GeMo<sub>2</sub>O<sub>8</sub> (space group P2<sub>1</sub>3, cubic); ML-r²SCAN; piezoelectric stress coefficient e<sub>33</sub> maximized over crystal orientation 0.20 C/m2
In<sub>3</sub>Ag<sub>5</sub>Sr<sub>4</sub> (space group Cm, monoclinic); ML-r²SCAN; E<sub>coh</sub> (SOC) 2.77 eV/atom
Sc3RhAg2 (space group P4/mmm), (100) surface; ML-r²SCAN; mean of the two principal surface stresses (tension positive) 1.08 N/m
DyFeNi2Ga2 (space group P-3m1); ML-r²SCAN; V/N 15.1 Å^3/atom
HfVO(PO4) (space group P-1); ML-r2SCAN+U; A<sub>U</sub> 0.98
SnIn<sub>5</sub>Zn (space group P4/mmm, tetragonal); ML-r²SCAN; imaginary part of the interband dielectric function at 2 eV 17.4
Cr<sub>2</sub>TaB<sub>2</sub> (space group P4<sub>2</sub>/nmc, tetragonal); ML-r²SCAN; cohesive energy (E<sub>coh</sub>) 5.97 eV/atom
Heusler MnCo<sub>2</sub>Ge, neutral Co monovacancy (V<sub>Co</sub>), Co-rich; ML-r²SCAN; change in total magnetic moment -2.29 μB